SrHf₄N₅ in I4/m; ML-r²SCAN+rVV10; elastic constant (C44): 128.7 GPa
Ba2ScSbO6 in P21/c, at 300 K; ML-r²SCAN; frequency below which heat is carried (50%): 63.7 cm-1